Neither calculated nor measured, every value below is a machine-learned model's estimate of what the named method would find. Some random noise has been added.

Modelling one O atom in place of a host Si atom with one Pt atom in place of a host Ge atom as its nearest neighbour in SiGe (F-43m) with ML-HSE06, one finds that the binding energy (drop in energy from two distant neutral defects to one neutral pair) is 1.7 eV.
In this work, the neutral binding energy (referenced to the two isolated neutral defects, positive if pairing is favoured) for the nearest-neighbour configuration of Ca occupying one Ge site and the W_Ge substitutional defect in Ge at the ML-HSE06 level is about 1.5 eV.
When a complex of one vacancy and two As and one Zn on adjoining lattice sites in silicon (remark: all defects neutral) is treated with ML-HSE06, the overall binding energy is 5.0 eV.
We consider an interstitial F atom paired with the Na interstitial at nearest-neighbour distance in germanium (remark: all defects neutral), for which the ML-HSE06 pairwise binding energy is 1.44 eV.
With exchange and correlation described by ML-HSE06, the pairwise binding energy for the nearest-neighbour pair of C occupying one Si site and substitutional Hf on the Si site in silicon (remark: all defects neutral) is 1.21 eV.
Method: ML-HSE06; property: pair binding energy (neutral charge states, negative if unbound); structure: a pair of adjacent defects in Ge (Fd-3m) comprising one Pd atom in an interstitial position and interstitial Al; value: about 1.27 eV.
